Estimated by a model fitted to DFT

| formula | functional | remark | interfacial work of separation [J/m2] |
|---|---|---|---|
| SrN$_{6}$(011) covered by Ni$_{3}$Se$_{2}$(10$\bar{1}$1) | ML-estimated r2SCAN+rVV10 | this method failed a lab check: work of separation | 0.45 |
| CuS$_{2}$(100) covered by Pt(111) | ML-estimated r2SCAN+rVV10 | - | 1.85 |
| Sc$_{2}$S$_{3}$(001) covered by GaSb(100) | ML-estimated r2SCAN+rVV10 | - | 0.63 |
| SrGa$_{4}$O$_{7}$(110) covered by RbSmS$_{2}$(0001) | ML-estimated r2SCAN+rVV10 | - | 0.41 |